{"formula": "(111)-oriented ScAu₄Zn₃ surface", "sg": "No. 123", "xc": "ML-r2SCAN", "F adsorption energy (r2SCAN) [eV]": -1.78}
{"formula": "Mg₆Cu₂Ag", "sg": "No. 71", "case": "neutral Ag vacancy, under silver-rich conditions", "xc": "ML-r2SCAN", "E_f [eV]": 1.03}
{"formula": "(110)-oriented Ba₂MgTi₂O₇ surface", "sg": "No. 15", "xc": "ML-r2SCAN+rVV10", "ionization energy [eV]": 5.79}
{"formula": "Si0.40625Ge0.59375/Si0.15625Ge0.84375 on Si0.5Ge0.5(001)", "xc": "ML-HSE06 + spin-orbit coupling", "remark": "this method failed a lab check", "ΔEv (Si₀.₄₀₆₂₅Ge₀.₅₉₃₇₅ relative to Si₀.₁₅₆₂₅Ge₀.₈₄₃₇₅) [eV]": -0.27}
{"formula": "Zr₃InN", "sg": "No. 12", "xc": "ML-r2SCAN", "estimated band gap Eg [eV]": 0.00}
{"formula": "non-crystalline Hf₂₃.₉Y₈.₈Bi₂.₅O₆₄.₈", "xc": "ML-r2SCAN+rVV10", "remark": "a learned potential made the glass", "formation energy relative to the pure elements [eV per atom]": -3.64}
{"formula": "Al₀.₈Zr₀.₂O₁.₃₇N₀.₁₅/AlGaAs₂ heterojunction", "xc": "ML-r2SCAN with hybrid band edges", "remark": "a learned potential made the glass; this method failed a lab check", "conduction band offset (CBO, Al₀.₈Zr₀.₂O₁.₃₇N₀.₁₅ relative to AlGaAs₂) [eV]": 1.31}
{"formula": "NbSi on ZrO₂", "xc": "ML-r2SCAN", "remark": "a learned potential made the glass", "W_sep (unrelaxed) [J/m²]": 1.82}
{"formula": "(230)-oriented Zr₃MoN₆ surface", "sg": "No. 31", "xc": "ML-PBEsol", "surface energy γ [J/m²]": 1.33}
{"formula": "InGaP₂", "sg": "No. 160", "case": "C on the P site", "xc": "ML-HSE06", "remark": "further charges may be stable", "acceptor level (0/1−) above Ev [eV]": 0.04}
{"formula": "Hf₀.₉Sr₀.₁O₁.₉/GaN heterojunction", "xc": "ML-r2SCAN with hybrid band edges", "remark": "a learned potential made the glass; this method failed a lab check", "conduction band offset (CBO, Hf₀.₉Sr₀.₁O₁.₉ relative to GaN) [eV]": 1.97}
{"formula": "amorphous SiO₂/HfO₂ stack with an oxide layer whose cations are 75% ytterbium and 25% scandium", "xc": "ML-r2SCAN", "remark": "a learned potential made the glass; this method failed a lab check; the HfO2 is largely crystalline", "threshold voltage shift [V]": -0.225}